Estimates, from a fitted model

# ML-estimated linear thermal expansion coefficient [10⁻⁶ K⁻¹]; ML-estimated Debye temperature θ_D [kelvin]; ML-estimated Youngs modulus [GPa]; ML-estimated bulk modulus B [GPa]
SiB2Zr5 | 8.3 425 218 138
Ba2Zn(PO4)2 | 12.5 362 82 68
CaAgAlCl6 | 24.1 180 19.2 19.4
SrMg(SiO3)2 | 9.8 592 160 104
Nb1.07Te0.08Se1.92 | 11.6 223 76 54
Sr4SbPS | 15.2 255 66 41.8
Zr0.95Hf0.05 | 6.4 271 99 93
MnTeO4 | 8.0 431 139 123
Y8Te3O21 | 8.2 488 187 152
La3Tm2Na3O9 | 13.4 372 128 92
Ba7Te3As4O26 | 10.7 319 86 68
FZr2SbO6 | 5.9 504 213 172
Mg5NbN5 | 9.6 648 203 128
MgBe3Te4 | 7.4 283 72 56
Mg2PdO3 | 9.1 583 213 149
MgSeO4 | 12.5 482 111 62